Zn2SbRh3Au3 (space group P6/mmm, hexagonal); ML-r2SCAN; absorptive part of the interband relative permittivity at 3 eV 11.9
Ca2Mg7In14Ge17Au (space group R-3m, rhombohedral); ML-r2SCAN; plasma frequency along the direction where it is lowest 1.49 eV
Ag2Ga2Te3S (space group C2, monoclinic); ML-r²SCAN+rVV10 and r²SCAN; E_b (hole polaron) 8.9 meV
Hf5Zn24 (space group I-43m); ML-r2SCAN; C44 60.3 GPa
RaLa2CoS5 (space group Immm, orthorhombic); ML-r²SCAN shifted to the HSE06 gap; static index of refraction (electronic only) 2.42
Y8Hf3OSe4 (space group R-3m); ML-r2SCAN; daylight transmission at 10 nm thickness 35.9 %
C12H9Cl2AgN3S (space group Cc, monoclinic); ML-r²SCAN+rVV10 shifted to the HSE06 gap; direct optical absorption coefficient α at λ = 589 nm 0.0 per μm
Sr8Ta3IrPd5 (space group Pmm2, orthorhombic); ML-r²SCAN+rVV10; L* 73.6
Al8As3P3N (space group R-3m, rhombohedral); ML-r²SCAN+rVV10; mean acoustic wave velocity 4.30 km s⁻¹
Pt2TiCo3 (space group P4/mmm); ML-r2SCAN; real part of the dielectric function at 633 nm 0.6
GeSbAs (space group P213, cubic); ML-r2SCAN; electronic polarizability volume 13.7 Å³ per formula unit
SrNiF4 (space group Cmc21, orthorhombic); ML-r²SCAN+U; mass per unit volume 4.61 g/cm^3
MnO2F (space group P4/mmm); ML-r²SCAN+rVV10; maximum local magnetic moment 2.69 Bohr magnetons
HgHfSeO6 (space group P-31c, trigonal); ML-r²SCAN+SOC; bandgap (r2SCAN, SOC included) 1.45 eV
NaTlZnF4 (space group I4mm); ML-r2SCAN; effective mass of electrons in the (001) plane 0.58 m0
Y2Cu2Sn (space group Cmmm, orthorhombic); ML-r2SCAN; RMS Fermi velocity 4.64 ×10⁵ m/s